Approximate values from a learned model for materials that may not exist:

ML-HSE06+SOC gives an AlAs0.8125P0.1875/InP heterostructure, pseudomorphic on GaAs0.375P0.625(001) (remark: this method failed a lab check) a valence band offset (first layer relative to the second layer) of -0.34 eV.
ML-r2SCAN, from the Fermi surface predicts that TiZn12Cu3 in C2/m has a ⟨ħω_p⟩ of 4.17 eV.
an ML model of the study of a defect (r2SCAN+rVV10, against HSE06's band edges, with one trapped carrier's self-interaction removed) predicts that the H_i defect in cubic AlC6Cs2MnN6 in Fm-3m, No. 225 (remark: further charges may be stable) has a defect formation energy at mid-gap under the most favorable growth conditions of 1.84 eV.
ML-r2SCAN with HSE06 band edges gives the Ag_i defect in orthorhombic AgGaS2 (remark: further charges may be stable) a (0/+1) donor level above the valence band of 2.35 eV.
ML-r2SCAN predicts that the (11-22) surface of BaPdGa in P63/mmc has an electron work function of 2.74 eV.
ML-r2SCAN+rVV10 predicts that amorphous Sc21.3Ta13.3Ba3.4O49N13 (remark: a learned potential made the glass) has an E_form of -3.09 eV/atom.
ML-r2SCAN+rVV10 gives monoclinic Bi3CsK2Na2Se7 in P21, No. 4 (at 300 K) a κ_L (isotopically pure) of 0.45 W m⁻¹ K⁻¹.
ML-r2SCAN+rVV10 predicts that bilayer SnI2 (remark: this method failed a lab check) has a reversible work of separation per unit interface area of 0.186 J m⁻².
ML-r2SCAN+rVV10 with HSE06 band edges predicts that the Bi_K defect in orthorhombic BBiK2Se5 in Cmc21, No. 36 (remark: further charges may be stable) has a (0/+1) donor level above the valence band of 1.23 eV.
ML-r2SCAN with HSE06's shift gives amorphous HZO (Hf:Zr = 54:46) (remark: a learned potential made the glass; this method failed a lab check) a predicted E_g (Tauc) of 5.19 eV.
ML-r2SCAN+rVV10 gives C2/m TiO(001) on P-6m2 InSe(0001), fit 2 (remark: this method failed a lab check) a work of separation (WoS) of 1.17 J m⁻².
ML-r2SCAN+U predicts that triclinic Mn5Na6O28P8 in P-1, No. 2 has an enthalpy of formation of -2.50 eV/atom.